Provenance: each value below was estimated by a machine-learned model emulating the named method, and none was calculated or measured. Some random noise has been added.

When one Ni atom in an interstitial position at the buried interface of TiB2 (AlB2 type)-covered Si(111) (remark: an idealized interface) is treated with estimated r2SCAN, the dopant segregation energy is about -1.9 eV.
What does estimated r2SCAN give for the segregation energy (final minus initial energy as the dopant leaves the semiconductor interior for the best interface site) of the B_i defect at the plane of contact between TiAl and Si(001) (remark: an idealized interface)? about -3.9 eV.
For one N atom in an interstitial position at the interface of amorphous AlO1.29N0.14 on Si(001) (remark: an idealized interface; a learned potential made the glass), the estimated r2SCAN best-site segregation energy is -1.54 eV.
System: the Li interstitial at the interface of Ti2Pd3 on Si(001) (remark: an idealized interface); functional: estimated r2SCAN; segregation energy (final minus initial energy as the dopant leaves the semiconductor interior for the best interface site): -0.7 eV.
We consider Bi on a host lattice site placed at the amorphous Tm0.9Zn0.1O1.45-on-Ge(001) interface (remark: an idealized interface; a learned potential made the glass), for which the estimated r2SCAN segregation energy (negative when the best interface site is more stable than a site inside the semiconductor) is -0.92 eV.
Going by estimated r2SCAN, the segregation energy (best interface site versus semiconductor bulk, negative values favour pile-up) for the Ni2Si/Ge(110) interface with an extra C atom between lattice sites (remark: an idealized interface) should be -2.85 eV.
If estimated r2SCAN is used for C on a host lattice site at the interface of SiGe(001) with an overlayer of amorphous Ti0.8Si0.2O2 (remark: an idealized interface; a learned potential made the glass), the resulting best-site segregation energy (interface minus semiconductor interior) is -0.9 eV.
Estimated r2SCAN segregation energy (best interface site versus semiconductor bulk, negative values favour pile-up) for S occupying one Ge site at the boundary between Ge(110) and a film of Sb (arsenic type) (remark: an idealized interface): -2.0 eV.
We report the estimated r2SCAN segregation energy for substitutional Ga on the Si site at the plane of contact between TiAl (L10) and SiGe(110) (remark: an idealized interface) as about -0.70 eV.
According to estimated r2SCAN, the best-site segregation energy (interface minus semiconductor interior) for Li at an interstitial site at the SiGe(001) face beneath a layer of alpha-FeSi2 (tetragonal) (remark: an idealized interface) equals -0.92 eV.
Our estimated r2SCAN estimate of the best-site segregation energy (interface minus semiconductor interior) for Ti at an interstitial site sitting between the Sn film and the Ge(111) surface (remark: an idealized interface) is about -2.8 eV.
Estimated r2SCAN dopant segregation energy for the Mo_i defect where RuO2 (rutile type) meets Si(001) (remark: an idealized interface): about -1.0 eV.
Density functional theory with estimated r2SCAN puts the solute segregation energy (energy with the dopant at its preferred interface site less that with it in the semiconductor) for the Al-on-Si substitution at an interface site in the Nb/Si(110) stack (remark: an idealized interface) at -1.5 eV.
Using estimated r2SCAN, we find that the segregation energy (best interface site versus semiconductor bulk, negative values favour pile-up) for Mg substituting for Si at the amorphous B0.9Hf0.1O1.55/Si(001) interface (remark: an idealized interface; a learned potential made the glass) is -1.2 eV.
Estimated r2SCAN puts the interface segregation energy for substitutional Mg at the SiGe(001) face beneath a layer of LaRh2 (remark: an idealized interface) at -2.3 eV.
If estimated r2SCAN is used for the Al interstitial at the junction of TiAl and SiGe(110) (remark: an idealized interface), the resulting segregation energy (dopant energy at the best interface site minus that inside the semiconductor) is -1.95 eV.
In this work, the energy of segregation (dopant at the optimal interface site minus dopant in the semiconductor) for interstitial vanadium at the junction of Sc and Si(001) (remark: an idealized interface) at the estimated r2SCAN level is -1.7 eV.
Estimated r2SCAN puts the best-site segregation energy (interface minus semiconductor interior) for a single Al atom replacing Si at the interface that Si(110) forms with ZrMo2 (remark: an idealized interface) at -1.8 eV.
